Approximate values from a learned model for known or invented materials (not simulated directly)

[ML-r²SCAN] tetragonal CaNi2V (P4/mmm, no. 123): spin polarization P of the electric current = -6 %